A fitted model's guesses for possibly hypothetical materials (not calculations)

Within ML-r²SCAN with HSE06 band edges, Al_Hf in Bi₆HfO₈(PO₄)₂ (C2, #5) (remark: further charges may be stable) is found to have a (0/1-) level relative to the valence band maximum of 0.82 eV.